Output of a DFT surrogate for possibly hypothetical materials:

Calculations on a single Rh ↔ Ge site swap in GeRhSi [Ima2, No. 46] (charge: 0) with ML-r²SCAN yield an antisite pair formation energy (nearby sites) of 1.7 eV.

Calculations on an a-Be₀.₆Si₀.₄O₁.₄ gate dielectric on InAs with ML-r2SCAN with hybrid band edges (remark: a learned potential made the glass; this method failed a lab check) yield an electron injection barrier of 4.9 eV.

With ML-r²SCAN, we obtain for In₂NiLi₂O₅ [Cm, No. 8] an ε_s of 13.

Calculations on AgSi [Pm-3m] with ML-GGA-PBEsol yield an electrical resistivity at 300 K of 12 μΩ-cm.

Calculations on InCo₄Fe₃ [Im3̄m, No. 229] with ML-r²SCAN yield an electrical resistivity at 300 K of 5 μΩ-cm.

With ML-r²SCAN, we obtain for AlZn₂AuTe₄ [I4̄2m, No. 121] an ε_s of 12.

Calculations on melt-quenched amorphous Hf₀.₇₂Si₀.₁₉Ta₀.₀₉O₂.₀₄₅ with ML-r2SCAN+rVV10 (remark: a learned potential made the glass) yield a formation energy E_f of -3.5 eV per atom.

With ML-r²SCAN, we obtain for the (21-31) surface of LiCaTiWO6 [R3] a specific surface energy of 1.3 J/m².

With ML-HSE, we obtain for a N interstitial in MgGeN₂ [Pna2₁, No. 33] (remark: further charges may be stable) a transition level ε(0/+) measured from the VBM of 1.5 eV.

With ML-r²SCAN, we obtain for a neutral C vacancy in SrWC2 [Pnma] (C-rich) a formation energy E_f of 0.8 eV.

With ML-HSE, we obtain for the (311) facet of Cu₃Li₂F₈ [P4₃32, No. 212] (from the bulk band edges) a VBM depth below vacuum of 8.9 eV.

Calculations on ordered Mg₀.₈Zn₀.₁Cd₀.₁Se [Pmn2₁, No. 31] with ML-HSE06, on the structure from r2SCAN+rVV10 yield a high-frequency dielectric constant of 4.5.

With ML-r²SCAN, we obtain for Cu₂Rh₄TiSi [P4/mmm, No. 123] a plasma frequency of 3.7 eV.

Calculations on an AgMg(110) coating on KTaO₃(110) (cubic perovskite type) with ML-r2SCAN+rVV10 (remark: this method failed a lab check) yield an interface separation energy of 1.0 J/m².

With ML-r2SCAN+rVV10 with HSE06 band edges, we obtain for F-43m ZnS(110) on I-42d CuGaSe2(101) an E_v(film) - E_v(substrate) of -1.2 eV.

Calculations on C₁₀H₂₀N₄O₃ [P1̄, No. 2] with ML-HSE yield an estimated E_g of 5.6 eV.

Calculations on melt-quenched amorphous Mg₀.₆₉Ge₀.₃₁O₁.₃₁ with ML-r2SCAN+rVV10 (remark: a learned potential made the glass) yield a density ρ of 3.7 g/cm^3.

With ML-r²SCAN, we obtain for LuOZn₂ [Fm3̄m, No. 225] a plasma frequency of 5.6 eV.

Calculations on the orthorhombic GeSe(100)/orthorhombic GeS(100) interface with ML-r2SCAN+rVV10 with HSE06 band edges yield an E_v(film) - E_v(substrate) of 0.2 eV.

Calculations on the (110) surface of Gd3TaS4N2 [Cmc21] with ML-r²SCAN yield a VBM depth below vacuum of 5.7 eV.

Calculations on Zr3Au on diamond(110) with ML-r2SCAN with HSE06 band edges (remark: this method failed a lab check) yield a Φ_Bn of 4.4 eV.

Calculations on Ga₁₂CuY₄ [Im3̄m, No. 229] with ML-r²SCAN yield a shear modulus of 47 GPa.

Calculations on the (211) facet of Ca₂Ge₇O₁₆ [P4̄b2, No. 117] with ML-r²SCAN yield a specific surface energy of 1.2 J/m².

With ML-HSE06+SOC, we obtain for the junction between GaAs and Al₀.₆₂₅Ga₀.₃₇₅As₀.₇₅Sb₀.₂₅, pseudomorphic on GaAs(001) (remark: this method failed a lab check) an E_v(first layer) - E_v(second layer) of -0.1 eV.